compound, symmetry, method, "v_F,rms [×10⁵ m/s]"
Nb4GeGa2P, P-6m2, ML-r2SCAN, 3.8
Ti5N4Te, Immm, ML-r²SCAN+rVV10, 4.4
Pd8Sr2P, #38, ML-r2SCAN, 4.1
CuSiNi3Pt7, #148, ML-r2SCAN, 3.0
WRu2Ag, I-4m2, ML-r2SCAN, 4.7
SnPtCoMn, #59, ML-r2SCAN, 8
Tb3LaSr5Se8, #11, ML-r²SCAN+rVV10, 5.3
AuRu3Ge2, #65, ML-r2SCAN, 4.1
Ir6NdMg5, #65, ML-r2SCAN, 7.4
Zn6Al8Ti3Sc3, #123, ML-r2SCAN, 3.6
Sn5AlCa, #12, ML-r2SCAN, 8
Ga15Cu2Ba2, #166, ML-r2SCAN, 7.1
MnTi2C3, #62, ML-r2SCAN, 3.1
Be2Ni4GeSi, #123, ML-r2SCAN, 6.4
Sn5Zn2Ca5, #193, ML-r2SCAN, 4.2
Ag2Au6Sr, #123, ML-r2SCAN, 9
CuNb3TeAs4, #156, ML-r2SCAN, 3.2
Mn2FeAl8, Cmcm, ML-r2SCAN, 3.1
Zn3Pt2Ga2, #12, ML-r2SCAN, 9
TlEu3Br, #11, ML-r²SCAN+rVV10, 1.8
AgCoSr, #12, ML-r2SCAN, 4.1
ZnRh4La2B3, #115, ML-r2SCAN, 4.2
RuSi, #62, ML-r2SCAN, 2.9
V6PtSi, Pm-3, ML-r2SCAN, 1.7
Al2InPd5, #139, ML-r2SCAN, 7.8
CuIr4Nb5, #123, ML-r2SCAN, 5.4
MoP4, Pnnm, ML-r2SCAN, 3.3
NiCrB4, #55, ML-r2SCAN, 2.5
Au5Rh2In5Zn6Be6, #38, ML-r2SCAN, 8
SnCrCo2, #225, ML-r2SCAN, 2.8
Hf5TaRu4, P4/mmm, ML-r2SCAN, 5.3
AlLa2Si2, #127, ML-r2SCAN, 4.5